Task: estimate the ML-r²SCAN+rVV10 with HSE06 band edges result for monolayer ZrSe2 on Rh(111) (remark: this method failed a lab check).
Answer: electron barrier 0.4 eV

Q: What does ML-r²SCAN+rVV10 with HSE06 band edges give for 1L-arsenene supported on Mo(110) (remark: this method failed a lab check)?
A: The electron barrier is 0.8 eV.

Q: What does ML-r²SCAN+rVV10 with HSE06 band edges give for 1L-BiOI supported on RhTe<sub>2</sub> (remark: this method failed a lab check)?
A: The electron barrier is 0.2 eV.

Q: What does ML-r²SCAN+rVV10 with HSE06 band edges give for 1L-HfSe<sub>2</sub> supported on Pt(100) (remark: this method failed a lab check)?
A: The electron barrier is 0.5 eV.

Task: estimate the ML-r²SCAN+rVV10 with HSE06 band edges result for 1L-MoTe<sub>2</sub> supported on Sb(0001) (remark: this method failed a lab check).
Answer: electron barrier 0.4 eV

Q: What does ML-r²SCAN+rVV10 with HSE06 band edges give for monolayer arsenene on Ca2N (remark: this method failed a lab check)?
A: The electron barrier is 0.6 eV.

Task: estimate the ML-r²SCAN+rVV10 with HSE06 band edges result for monolayer PtTe2 on NiAl(110) (remark: this method failed a lab check).
Answer: electron barrier 0.9 eV

Q: What does ML-r²SCAN+rVV10 with HSE06 band edges give for 1L-PdS<sub>2</sub> supported on Zn(10-10) (remark: this method failed a lab check)?
A: The electron barrier is 0.5 eV.